# Estimates from a network trained on simulations for materials that may not exist

ML-HSE06+SOC predicts that an In$_{0.0625}$Al$_{0.3125}$Ga$_{0.625}$Sb/Zn$_{0.75}$Mg$_{0.25}$Te heterostructure, strained to ZnS$_{0.0625}$Te$_{0.9375}$ (001) (remark: this method failed a lab check) has a conduction-band edge of Zn$_{0.75}$Mg$_{0.25}$Te above that of In$_{0.0625}$Al$_{0.3125}$Ga$_{0.625}$Sb of 0.32 eV.